Estimates, from a fitted model

# ML-estimated θ_D [K]; ML-estimated formation energy [eV/at.]
La2Si4Ru5 365 -0.78
Fe$_{0.5}$Os$_{0.5}$ 450 0.05
CePt$_{2}$Zn$_{2}$ 197 -0.79
Ru$_{2}$Yb 225 -0.26
CrB$_{1.8}$Se$_{0.2}$ 772 -0.41
Y$_{0.79}$Ti$_{0.21}$Ga$_{3}$ 307 -0.54
GdCu2P4 362 -0.62
IrN$_{3}$ 471 0.49